Formula	Method	Remark	Work of separation per unit area [J/m2]
P3₂21 SiO₂ (10-10) with a Pnma GdGaO₃ (100) overlayer, lattice match 2	ML-r²SCAN+rVV10	this method failed a lab check	3.19
P6₃/mmc Ti₂GaN (10-10) with a Cmcm TiSi₂ (010) overlayer	ML-r²SCAN+rVV10	this method failed a lab check	2.10
Fm-3m TaN (100) with an Im-3m W (110) overlayer	ML-r²SCAN+rVV10	this method failed a lab check	4.07
P2/c LuTaO4(11-1) on C2/m Ga2O3(100)	ML-r²SCAN+rVV10	this method failed a lab check	1.35
P6/mmm ScB2(10-11) on I4/mmm TiH2(112)	ML-r²SCAN+rVV10	this method failed a lab check	2.59
Fm-3m Ni (111) with a Pmmn Cu₃Al (100) overlayer	ML-r²SCAN+rVV10	this method failed a lab check	4.06
F-43m BAs (110) with a P6₃/mmc Sc₂O₂S (0001) overlayer	ML-r²SCAN+rVV10	this method failed a lab check	0.76
I-42d CuInS₂ (110) with a Pbca HfO₂ (010) overlayer	ML-r²SCAN+rVV10	this method failed a lab check	1.18
P2₁/c Pb₂O₃ (100) with a F-43m BeTe (110) overlayer	ML-r²SCAN+rVV10	this method failed a lab check	1.06
P-3m1 MgCl₂ (0001) with a P4/nmm LaOF (101) overlayer	ML-r²SCAN+rVV10	this method failed a lab check	0.25
P21/m MoTe2(001) on P21/m HfSe3(001)	ML-r²SCAN+rVV10	this method failed a lab check	0.29
C2/m In₂Ge₂O₇ (010) with an I4₁/amd TiO₂ (112) overlayer	ML-r²SCAN+rVV10	this method failed a lab check	1.10
P6₃/mmc Ru (0001) with a Fddd TiGe₂ (010) overlayer	ML-r²SCAN+rVV10	this method failed a lab check	3.86
I4/mmm Sr2TiO4(001) on R-3m CaUO4(01-12)	ML-r²SCAN+rVV10	this method failed a lab check	0.81
I-42d ZnCN₂ (110) with a P6/mmm YSi₂ (11-20) overlayer	ML-r²SCAN+rVV10	this method failed a lab check	0.68
Fm-3m Co(110) on F-43m LiAlSi(110)	ML-r²SCAN+rVV10	this method failed a lab check	3.24
Cc Cu₂SnS₃ (010) with a P6/mmm TaB₂ (0001) overlayer	ML-r²SCAN+rVV10	this method failed a lab check	3.40
P4/nmm Ba2OTe(001) on R-3m NaLuS2(0001)	ML-r²SCAN+rVV10	this method failed a lab check	0.47
F-43m VFeSb (110) with a Cmce BaSiN₂ (010) overlayer	ML-r²SCAN+rVV10	this method failed a lab check	0.67
Fm-3m Co2MnSn(110) on P2/c InNbO4(010), fit 2	ML-r²SCAN+rVV10	this method failed a lab check	1.41
P6₃mc InN (11-20) with a Fm-3m Co₂FeAl (111) overlayer	ML-r²SCAN+rVV10	this method failed a lab check	3.00
P-3m1 BaMg₂P₂ (0001) with a Fm-3m NaCl (110) overlayer	ML-r²SCAN+rVV10	this method failed a lab check	0.56
Pm-3m CuAu₃ (100) with a P6₃/mmc Re (10-10) overlayer	ML-r²SCAN+rVV10	this method failed a lab check	3.94
P4₂/mnm SnO₂ (100) with a F-43m ScPtSb (100) overlayer	ML-r²SCAN+rVV10	this method failed a lab check	1.74